Estimates, from a fitted model

Table. ML-estimated bulk modulus [GPa].
VP$_{0.03}$As$_{0.97}$O$_{4}$ | 55
Y$_{2}$Te$_{3}$ | 39.1
Si$_{10}$Fe$_{2}$Zr | 145
Cr$_{2}$SnC | 148
TaSe1.99Te0.01 (R3m) | 47.9
Cd$_{0.88}$Ag$_{0.12}$ | 58
Gd$_{0.8}$Ho$_{0.2}$ | 37.4
BRu$_{2}$ | 322
Mg$_{2}$Sb | 39.2
MnBe$_{2}$ | 146
Rb$_{3}$AgS$_{2}$ | 19.2
Ni$_{0.1}$Fe$_{0.9}$O | 160
P8Te3 | 28.1
PrP$_{5}$O$_{14}$ | 54
BaAlH$_{5}$ | 35.4
Y$_{3}$InGaSb$_{3}$P$_{2}$ | 71
SnC2 | 170
P$_{13}$Al$_{2}$ | 54
CaAl$_{2}$H$_{12}$C$_{1.9}$Se$_{0.1}$O$_{14}$ | 44.9
Sm$_{2}$Fe$_{3}$Si$_{3}$O$_{12}$ (Ia-3d, cubic) | 140
DyV$_{2}$GeO (Cmcm, orthorhombic) | 130
Ba$_{2}$P$_{6}$O$_{11}$ | 36.8
GdSiB$_{6}$ | 159
Fe3As0.72S0.28 | 125
NiGeO$_{3}$ | 203
Cr$_{8}$S$_{3}$ | 132
V2GaC (P63/mmc) | 189
MnAsSe$_{3}$ | 32.6
Ga2H2C11O11 | 23.4
LaRu$_{1.8}$Co$_{0.2}$P$_{2}$ | 113
Ni$_{4}$Ta$_{2}$O$_{9}$ | 189
PrK | 9.5